ML estimates (not first-principles results):

ML-DFT (r2SCAN) gives a neutral O vacancy in NaVO2 (R-3m) (O-rich) a formation energy E_f of 5.99 eV.